These notes report only estimates from a machine-learned model of what the named methods would give, not calculations or measurements. Some random noise has been added.

Here the relaxed separation work for the Cu (111)/Sr-ended SrMoO3 (001) interface with H at 0.20 monolayer coverage (remark: not checked against measurements) is given by ML-predicted r²SCAN as 0.92 J m-2.
For the Ag (111)/SnO2 (100) interface with O at a coverage of 0.60 ML (remark: not checked against measurements), we find the ML-predicted r²SCAN relaxed work of adhesion to be about 0.53 J m-2.
For Ta (110) bonded to YOF (0001) with a sheet density of 8.1e14 Ti atoms per cm² in between (remark: this method failed a lab check: a work of adhesion's change between two substrates), ML-predicted r2SCAN+rVV10 gives the relaxed interfacial work of separation as about 1.33 J m-2.
For the Ru (0001)/Sr-ended SrSnO3 (010) interface with 10.2 atoms of H per square nanometre (remark: not checked against measurements), the relaxed work of separation (impurity left on the energetically preferred surface) expected from ML-predicted r²SCAN is about 0.8 J m-2.
For ε-TaN-type TaN (10-11) covered first with 7.2 Ti atoms per square nanometre and then with Ag (111) (remark: not checked against measurements), the ML-predicted r²SCAN relaxed work of separation is about 2.06 J m-2.
In ML-predicted r2SCAN+rVV10, the work of separation associated with Al3Sc (111) in contact with ZrC (001) across an interface containing F impurities at 1.3e15 cm⁻² (remark: this method has passed no lab check, and failed one on pairs that react) is about 1.2 J m-2.
In the case of CoAl (110) on ZrSi (111) with O at 11.0 atoms per nm² trapped beneath the film (remark: this method has passed no lab check, and failed one on pairs that react), the work of adhesion (energy per area to part the interface into relaxed surfaces, leaving the impurity where the energy is lower) from ML-predicted r2SCAN+rVV10 is 1.4 J m-2.
The ML-predicted r2SCAN+rVV10 value of the relaxed work of adhesion for a film of W (110) on S-ended Ti2SC (0001) with 4.5e14 Cr atoms per square centimetre at the interface (remark: this method has passed no lab check, and failed one on pairs that react) is 2.9 J m-2.
